crystal & space group & system & method & remark & result \\
\hline
(1 1 0) tetragonal LiAlTe$_{2}$ surface & I$\bar{4}$2d & from the bulk band edges & ML-HSE06 & - & ionization potential 6.13 eV \\
glassy In-Zn-Sn-O (cation ratio In:Zn:Sn = 57:22:21) & - & - & ML-r2SCAN & a learned potential made the glass & static dielectric constant 15.6 \\
trigonal Tl$_{3}$As$_{2}$ & P$\bar{3}$m1 & - & ML-r2SCAN+rVV10 & - & shear modulus 11.1 GPa \\
InGaAs (12.5% In)/In$_{0.6875}$Al$_{0.125}$Ga$_{0.1875}$As heterostructure, strained to GaAs (001) & - & - & ML-HSE06 + SOC & this method failed a lab check & hole barrier from the first layer into the second -0.12 eV \\
glassy In–N (85 at.% In and 15 at.% N, mass density 2.610 g cm⁻³) & - & - & ML-r2SCAN+rVV10 & a learned potential made the glass & Young's modulus 74 GPa \\
melt-quenched amorphous YFeB (atomic ratio Y:Fe:B = 70:20:10) & - & - & ML-r2SCAN & a learned potential made the glass; the modulus is about 15% above a fully relaxed glass's & Young's modulus 41.8 GPa \\
MnH₂Br₆ & Cm, no. 8 & - & ML-r2SCAN+U+rVV10 & - & hole mass 2.30 m_e \\
B-terminated tantalum diboride (0001) covered by lithium(110) & - & - & ML-r2SCAN+rVV10 & this method failed a lab check & work of separation 3.15 J/m² \\
glassy LaPO$_{x}$ (La:P = 58:42) & - & - & ML-r2SCAN+rVV10 & a learned potential made the glass & density 5.00 g/cm³ \\
C2/c NdNbO4(010) on P41212 SiO2(100) & - & - & ML-r2SCAN+rVV10 with HSE06 band edges & 4f levels left out & valence offset (film less substrate) 0.47 eV \\
glassy Ga–Si–Te (28 at.% Ga, 15 at.% Si and 57 at.% Te) & - & - & an ML model of a learned potential & - & density 4.70 g/cm³ \\
triclinic RhNb$_{8}$Mo$_{3}$O$_{32}$ & P1 & at 300 K & ML-r2SCAN & - & isotopically pure lattice thermal conductivity 2.55 W/(m K) \\
nickel disilicide/AlGaSb$_{2}$(001) interface & - & - & ML-r2SCAN & - & interface energy 0.81 J/m² \\
CrZrVO₆ & P4₂nm, no. 102 & - & ML-r2SCAN+U & - & shear modulus 93 GPa \\
monoclinic MnF$_{3}$ & P2$_{1}$/c & - & ML-r2SCAN+U & - & electron effective mass 2.11 m_e \\
amorphous Al0.5Si0.5N1.17 on Ga2AsP & - & - & ML-r2SCAN with hybrid band edges & a learned potential made the glass; this method failed a lab check & electron barrier 1.34 eV \\
triclinic Cs$_{4}$Ga$_{2}$S$_{5}$ & P$\bar{1}$ & - & ML-r2SCAN+rVV10 & - & shear modulus 7.8 GPa \\
monoclinic Sc$_{2}$Ga$_{3}$HO$_{6}$F & P2/m & - & ML-r2SCAN & without LO-TO splitting & highest zone-center phonon 2479 cm-1 \\
LiPd2Be & Fm-3m & (100) surface & ML-r2SCAN & - & surface energy 1.61 J/m2 \\
trigonal SrZn$_{2}$As$_{2}$ & P3$_{2}$ & As_Zn–Zn_As double antisite, charge: 0 & ML-r2SCAN & - & energy to exchange two nearby atoms 3.33 eV \\
TlPb2BiS4 & P4/mmm & (210) surface & ML-r2SCAN+rVV10 & - & surface energy 0.37 J/m2 \\
rhombohedral Ca$_{2}$Pd$_{3}$AuAs$_{4}$ & R32 & - & ML-r2SCAN & - & bulk modulus 92 GPa \\
(0 0 1) tetragonal TiWO$_{4}$ surface & P$\bar{4}$2$_{1}$m & - & ML-r2SCAN+U & - & surface energy 1.42 J/m2 \\
hexagonal Ba$_{3}$CaTiWO$_{9}$ & P6$_{3}$mc & - & ML-HSE06 & - & electronic permittivity 3.88 \\